Estimated by a model fitted to DFT

m-ZrO2, vanadium interstitial defect complexed with Nb on the Zr site / surrogate HSE06 (remark: shallow levels aren't counted) / (2+/3+) level relative to the valence band maximum 2.9 eV
α-Al2O3 (space group R-3c), Re–Ge complex (Re(Al)–Ge(Al)) / ML-predicted HSE06 (remark: shallow levels aren't counted) / (-/+) level relative to the valence band maximum 5.39 eV
ferroelectric orthorhombic HfO2, La–F complex (La(Hf)–F(O)) / ML-HSE06 (remark: shallow levels aren't counted) / (+/2+) level relative to the valence band maximum 0.42 eV